Estimates, from a fitted model

# ML-estimated energy gap [eV]
V2Ni2ZnSe8: 0.33
Al3SiAg3Se7.1S0.9: 2.63
Ag0.9Li0.1I: 2.53
Ba0.93Mn0.07Te: 2.78
As2Rh0.98Ir0.02: 1.06
LaK2P2O7: 7.25
GaH3I2O8 (P-1, triclinic): 4.14
BeSb2: 0.66
Ge4Sb3O8Br: 2.74
BiAgRb2Br6: 2.10
Si2.3W0.7N4: 3.28
Zn2.9Be0.1Sb2: 0.64
Li4.74Ga0.26TeS6: 2.25
Al0.85Ga0.15Sb0.7As0.3: 1.48
AgGdO2: 3.64
Sr0.25Ca2.75WO6: 3.69
MgSSb (F-43m, cubic): 1.32
KZn0.15Eu0.85SiS4: 1.76
Sc1.8Ce0.2PbS4 (Pnma, orthorhombic): 1.66
La0.3Y0.7H3: 2.32
K3BP1.68As0.32: 2.13
KLaTi0.95Mn0.05O4: 3.55
Fe2SeS: 0.93
Rb2PdCl4: 1.94